Estimates, from a fitted model

If I recall correctly, Cl1 Eu2 O9 Y5 has an ML-estimated static permittivity of 16. Take the ML-estimated static dielectric constant of CuI2 to be 7.8. In the case of LiGeInO4, the room-temperature ML-estimated static dielectric constant is 6.4. Ba5 O15 V4 (space group P-3m1, #164) exhibits an ML-estimated static dielectric constant of 8.4.